Machine-learning estimates, not calculations

At the ML-estimated r2SCAN+rVV10 level, cubic Mo3Si(100)/rhombohedral HgIn(01-12) shows a work of separation of 2.39 J/m².

According to ML-estimated r2SCAN+rVV10, Fd-3m Fe3O4(111) on P63/mmc MoTe2(0001) (remark: this method failed a lab check: work of separation) has a work of separation of 0.92 J/m².